Rough figures, taken from calculations and perturbed at random

monoclinic HfO2 (P21/c), Lu at a site normally held by Hf adjacent to N at a site normally held by O by approximate HSE06 (remark: the host may rearrange around Lu_Hf–N_O(+5); Lu_Hf–N_O(+5) may not be converged; the host may rearrange around Lu_Hf–N_O(+4)) -> ε(+5/+4) above the valence band maximum 0.54 eV
cubic Sc2O3, magnesium atom occupying a scandium site next to a vacant scandium site by approximate HSE06 (remark: Mg_Sc–v_Sc(-4) may not be converged) -> ε(-1/-4) referenced to the valence band edge 1.99 eV
β-Ga2O3, vacancy on the O sublattice immediately neighbouring one Ge atom in place of a host Ga atom by approximate HSE06 (remark: Ge_Ga–v_O(+3) has rearranged away from the named sites) -> energy of the +3/+1 transition above the valence band top 2.56 eV
3C-SiC, complex of a single B atom replacing C and a single B atom replacing Si at nearest-neighbour separation by approximate HSE06 -> location of ε(-1/-2) above the valence band edge 1.86 eV
baddeleyite (ZrO2), Ca at a Zr site next to Y in place of one Zr atom by approximate HSE06 (remark: the host may rearrange around Ca_Zr–Y_Zr(-1)) -> -1/-3 level, VBM-referenced 1.31 eV